A fitted model's guesses for known or invented materials (not simulated directly):

crystal	symmetry	system	functional	ΔE for site exchange of a nearby atom pair [eV]
Tm₂W₂O₉	P1̄	Tm_W + W_Tm antisite pair, charge: 0	ML-r²SCAN	3.69
Cu₃Ni	Pmmn	Cu_Ni + Ni_Cu antisite pair, charge: 0	ML-r²SCAN	-0.05
SiGe	P213	Ge and Si on each other's sites, charge: 0	ML-r²SCAN	-0.04
Cr₂Se₂S	R3̄m	S_Se + Se_S antisite pair, charge: 0	ML-r²SCAN+rVV10	0.08
VAsPd	Immm	V/As site exchange, charge: 0	ML-r²SCAN	2.61
Sr3GaRhO6	R-3m	Sr and Ga on each other's sites, charge: 0	ML-r²SCAN	2.96
Zr5Au2	C2/c	Au and Zr on each other's sites, charge: 0	ML-r²SCAN	1.41
Bi₂MnNaAs₂O₂	P4̄m2	Na_Mn + Mn_Na antisite pair, charge: 0	ML-r²SCAN	0.54
Nb6FeP2	P-62m	Nb and P on each other's sites, charge: 0	ML-r²SCAN	2.62
BaAgHg	P-6m2	Ba and Ag on each other's sites, charge: 0	ML-r²SCAN	2.23
Ni₆Ge₂P	P6̄2m	Ge_Ni + Ni_Ge antisite pair, charge: 0	ML-r²SCAN	2.19
Na₅YTeS₇	P1	Te_Y + Y_Te antisite pair, charge: 0	ML-r²SCAN+rVV10	1.34
Zr₆Zn₆In₃RePt	C222	In_Zn + Zn_In antisite pair, charge: 0	ML-r²SCAN	0.18
ZrBeB	C2/m	B and Zr on each other's sites, charge: 0	ML-r²SCAN	8.26
Nb₄CoAs	P4/mcc	Co_As + As_Co antisite pair, charge: 0	ML-r²SCAN	0.39
RhPd₂Pt₉	P4/mmm	Rh_Pt + Pt_Rh antisite pair, charge: 0	ML-r²SCAN	-0.04
Zr₇B₄C₄	Immm	B_Zr + Zr_B antisite pair, charge: 0	ML-r²SCAN	9.83
Ni2MnGa	Fm-3m	Ga and Mn on each other's sites, charge: 0	ML-r²SCAN	0.55
C₁₆H₁₈O₂	P2₁/c	H_C + C_H antisite pair, charge: 0	ML-r²SCAN	0.82
Hf₃Ge	Pm3̄n	Ge_Hf + Hf_Ge antisite pair, charge: 0	ML-r²SCAN	1.55
Cs₅SnP₃	P2₁/c	Sn_Cs + Cs_Sn antisite pair, charge: 0	ML-r²SCAN	1.86
SrBaSi	Pnma	Ba_Sr + Sr_Ba antisite pair, charge: 0	ML-r²SCAN	0.24
In8AsP6Br	P21	As and In on each other's sites, charge: 0	ML-r²SCAN	2.23
Zr2Cu	I4/mcm	Cu and Zr on each other's sites, charge: 0	ML-r²SCAN	1.58